compound	space group	case	method	remark	result
W₁₂H₈CuN₅S₂	P1̄	-	ML-r²SCAN+rVV10	-	conduction-band effective mass 2.08 m_0
Sn₂TiMg₂O₈	C2/m	-	ML-r2SCAN	-	high-frequency dielectric constant ε_∞ 3.80
NiS	Fm-3m	-	ML-r²SCAN, quasi-harmonic to first order	-	direction-averaged linear expansion coefficient α_L(300 K) computed with the r2SCAN functional 10.7 ×10⁻⁶ K⁻¹
amorphous (SiO₂)₀.₈₀₂(Ta₂O₅)₀.₁₃₂(Sc₂O₃)₀.₀₆₆	-	-	ML-r2SCAN	a learned potential made the glass	ΔE_form -2.99 eV per atom
HfC₃O₈	P1̄	oxygen vacancy hopping, ion charge: -2, path: the easiest	ML-r²SCAN on a learned potential's paths	-	migration energy 0.89 eV
BaSnO₃/PbHfO₃ interface, pseudomorphic on LaSc₀.₅In₀.₅O₃(001)	-	-	an ML model of a dielectric-dependent hybrid + spin-orbit coupling	this method failed a lab check	valence band lineup (BaSnO₃ measured from PbHfO₃) -1.31 eV
Pd₂LaCaP₂ (101̄1)	P3̄m1	-	ML-r2SCAN	-	surface formation energy 1.10 J/m2
amorphous Fe₅₈Ge₁₅P₂₇ (at.%)	-	-	ML-r2SCAN	a learned potential made the glass; the modulus is about 15% above a fully relaxed glass's	modulus of elasticity in tension 130 GPa
Sb(0001) on YF₃(010)	-	-	ML-r²SCAN+rVV10 with HSE06 band edges	-	φ_Bn 3.97 eV
Zr2VN2	P-3m1	-	ML-r2SCAN	-	electron-phonon resistivity at 300 K 36.4 uOhm cm
Pt	Fm-3m	dilute Sn solute	ML-r2SCAN	-	solution energy E_sol (elemental solute reference) -1.45 eV
Sr2BAlO6	Pnma	-	ML-r2SCAN	-	hole effective mass m_p* 3.6 m_0